Neural-network predictions for materials that may not exist (not simulated directly).

Calculations on Na₂WO₄ (space group P6₃/mmc) with ML-r2SCAN meta-GGA (remark: without LO-TO splitting) yield a top optical phonon of 967 cm⁻¹.
Calculations on Ca₄Y₆Te₅Ir₅ (space group Cmmm) with ML-r2SCAN+rVV10 yield a bulk modulus of 71 GPa.
With ML-HSE06 with spin–orbit coupling, we obtain for the AlP/AlAs₁₋ₓPₓ (x = 0.25) heterojunction, (001) orientation, at the in-plane lattice constant of GaAs (remark: this method failed a lab check) an electron barrier from the first layer into the second of 0.32 eV.
Calculations on AgMo(PO₄)F₂ (space group P-1) with ML-r2SCAN+rVV10 yield a mean electron mass of 5.5 electron masses.
Calculations on the Ti(Ir) alloy at 750 K with ML-r2SCAN meta-GGA yield a free energy of segregation to grain boundaries of -0.53 eV.
Calculations on CoMnN₂ (space group R-3m) with ML-r2SCAN meta-GGA yield a plasma frequency of 3.02 eV.
With ML-r2SCAN+rVV10, we obtain for a neutral vacant Pu site in YPu₄Te₇ (space group P-3m1) (Pu-rich regime) a defect formation energy of 2.60 eV.
Calculations on KHoV₂O₇ (space group Pna2₁) with ML-r2SCAN meta-GGA yield a static permittivity of 9.7.